Estimates for ideal, clean interfaces

tetragonal PbBrF(001) covered by cubic BAs(100) was studied in ML-estimated r2SCAN+rVV10, where its work of separation equals 0.29 J/m².

Within ML-estimated r2SCAN+rVV10, rhombohedral RbHoS₂(0001) covered by orthorhombic InS(010) is found to have a work of separation of 0.3 J/m².

Within ML-estimated r2SCAN+rVV10, Fm-3m AcH2(110) on F-43m CuCl(110) (remark: this method failed a lab check: work of separation) is found to have a work of separation of 1.01 J/m².

Within ML-estimated r2SCAN+rVV10, Fm-3m LaSe(100) on P-31m Li2ZrF6(10-10) (remark: this method failed a lab check: work of separation) is found to have a work of separation of 0.37 J/m².

Within ML-estimated r2SCAN+rVV10, Pm-3n W(110) on Im-3m Cs(110) is found to have a work of separation of 0.98 J/m².

Within ML-estimated r2SCAN+rVV10, P-6m2 WN(0001) on P63/mmc Mg(10-11) is found to have a work of separation of 3.99 J/m².

Within ML-estimated r2SCAN+rVV10, cubic RbCl(100) covered by orthorhombic Pt₂Ge₃(001) (remark: this method failed a lab check: work of separation) is found to have a work of separation of 0.28 J/m².

cubic PrB₆(111) covered by cubic TiW(111) [bcc (111)] was studied in ML-estimated r2SCAN+rVV10, where its work of separation equals 3.32 J/m².

Within ML-estimated r2SCAN+rVV10, P3121 GeO2(10-10) on R-3m RbLuO2(0001) is found to have a work of separation of 0.99 J/m².

Within ML-estimated r2SCAN+rVV10, rhombohedral RbSmSe₂(101̄1) covered by hexagonal CrSb(101̄0) (remark: this method failed a lab check: work of separation) is found to have a work of separation of 0.47 J/m².

cubic LiI(111) covered by cubic TiN(100) was studied in ML-estimated r2SCAN+rVV10 (remark: this method failed a lab check: work of separation), where its work of separation equals 0.47 J/m².

Within ML-estimated r2SCAN+rVV10, cubic SrCl₂(110) covered by tetragonal Hf₃Si₂(100) (remark: this method failed a lab check: work of separation) is found to have a work of separation of 1 J/m².

monoclinic Pt₃Si(111̄) covered by cubic LaCd(100) was studied in ML-estimated r2SCAN+rVV10, where its work of separation equals 3.84 J/m².

rhombohedral SbI₃(0001) covered by hexagonal Si₃N₄(0001) was studied in ML-estimated r2SCAN+rVV10, where its work of separation equals 0.78 J/m².

Within ML-estimated r2SCAN+rVV10, the Rh(001)/LiF(001) (rock salt structure) interface (remark: this method failed a lab check: a work of adhesion's change between two substrates) is found to have a work of separation of 0.48 J/m².

Pm-3m TiRe(110) on C2/m Ga2O3(100) was studied in ML-estimated r2SCAN+rVV10 (remark: this method failed a lab check: work of separation), where its work of separation equals 1.56 J/m².

Within ML-estimated r2SCAN+rVV10, R-3m AgScO2(01-12) on P-3m1 SnSe2(0001) is found to have a work of separation of 0.46 J/m².

I-42d ZnSiAs2(110) on R-3m RbTbSe2(10-11) was studied in ML-estimated r2SCAN+rVV10, where its work of separation equals 0.33 J/m².

Within ML-estimated r2SCAN+rVV10, cubic LiZnN(110) covered by tetragonal FeNi(001) (remark: this method failed a lab check: work of separation) is found to have a work of separation of 2.75 J/m².

Within ML-estimated r2SCAN+rVV10, trigonal Er₂O₂Se(0001) covered by rhombohedral LaCuO₃(011̄2) (remark: this method failed a lab check: work of separation) is found to have a work of separation of 1.59 J/m².

Pnma LaGaO3(001) on Pm-3m PbTiO3(110) was studied in ML-estimated r2SCAN+rVV10, where its work of separation equals 2.86 J/m².

P-4m2 InGaSb2(100) [zincblende (110)] on I41/amd LuVO4(100) was studied in ML-estimated r2SCAN+rVV10, where its work of separation equals 0.59 J/m².

tetragonal Cu₂ZnSnS₄(100) covered by tetragonal Mo₂B(001) was studied in ML-estimated r2SCAN+rVV10 (remark: this method failed a lab check: work of separation), where its work of separation equals 3.09 J/m².

tetragonal V₅Si₃(100) covered by tetragonal HfH₂(112) was studied in ML-estimated r2SCAN+rVV10, where its work of separation equals 3.38 J/m².